# Predictions of a model fitted to DFT for known or invented materials (not calculations)

[ML-r2SCAN] Ga4Mn4Al in I4/mmm, no. 139: fraction of incident sunlight absorbed by an opaque specimen = 39 %